Estimated by a model fitted to DFT

At the estimated HSE06 level, Cu in interstitial configuration carrying total charge +2 in SiC (P63mc) (4H) shows a migration energy of 1.81 eV.